Surrogate-model predictions

- crystalline InGaZnO4, with Ga and Zn ordered in rows, Cd replacing a Zn atom next to Sr replacing an In atom: ML-predicted HSE06 (remark: shallow levels aren't counted) transition level for +1/0 relative to the VBM 0.2 eV
- wurtzite GaN, F_N substitutional defect in the first coordination shell of a vacancy left by a missing N atom: surrogate HSE06 (remark: shallow levels aren't counted) thermodynamic charge transition level (0/-1) from the valence band 3.15 eV
- wurtzite AlN (space group P63mc), Fe on Al's site next to In on Al's site: estimated HSE06 fixed-charge binding energy for Fe_Al(+1) + In_Al(0) → Fe_Al–In_Al(+1) 0.04 eV
- LaAlO3, S atom at an interstitial site in charge state +2, rhombohedral: estimated r2SCAN diffusion barrier 1.45 eV